Estimates for ideal, clean interfaces

With surrogate r²SCAN+rVV10, we obtain for PdCoO₂(0001) deposited on germanium(110) (remark: this method failed a lab check: work of separation) a work per unit area to separate the interface into two free surfaces of 3.99 J m-2.
With surrogate r²SCAN+rVV10, we obtain for calcium(100) deposited on molybdenum(110) a work per unit area to separate the interface into two free surfaces of 2.14 J m-2.
With surrogate r²SCAN+rVV10, we obtain for Pm-3m AuZn(100) on R-3m RbLaS2(10-14) (remark: this method failed a lab check: work of separation) a work per unit area to separate the interface into two free surfaces of 0.78 J m-2.
With surrogate r²SCAN+rVV10, we obtain for Ag(111) on TiSi-ended Ti5Si3(0001) (Mn5Si3 structure) (remark: this method has passed no lab check, and failed one on pairs that react) a reversible work per unit area to separate the interface into two free surfaces of 2.29 J m-2.
With surrogate r²SCAN+rVV10, we obtain for P63/mmc Lu(10-10) on I4/mmm Ca4Sb2O(001) (remark: this method failed a lab check: work of separation) a work per unit area to separate the interface into two free surfaces of 1.18 J m-2.
With surrogate r²SCAN+rVV10, we obtain for hafnium carbide (100) deposited on krypton difluoride (101) (remark: this method failed a lab check: work of separation) a work per unit area to separate the interface into two free surfaces of 4.02 J m-2.
Calculations on Cmcm La3TaO7(110) on R-3m TlBiTe2(0001) with surrogate r²SCAN+rVV10 yield a work per unit area to separate the interface into two free surfaces of 0.89 J m-2.
Calculations on hafnium pentatelluride (010) deposited on tin telluride (111) with surrogate r²SCAN+rVV10 (remark: this method failed a lab check: work of separation) yield a work per unit area to separate the interface into two free surfaces of 0.27 J m-2.
With surrogate r²SCAN+rVV10, we obtain for Pm-3m LaB6(111) on P-6m2 WN(10-12) a work per unit area to separate the interface into two free surfaces of 2.95 J m-2.
Calculations on titanium(101̄0) deposited on NbGa₃(101) with surrogate r²SCAN+rVV10 yield a work per unit area to separate the interface into two free surfaces of 4.3 J m-2.
Calculations on Pt₂Ge₃(100) deposited on cadmium telluride (111)B with surrogate r²SCAN+rVV10 (remark: this method failed a lab check: work of separation) yield a work per unit area to separate the interface into two free surfaces of 1.23 J m-2.
With surrogate r²SCAN+rVV10, we obtain for nickel tungstate (120) deposited on sodium magnesium fluoride (010) a work per unit area to separate the interface into two free surfaces of 1.17 J m-2.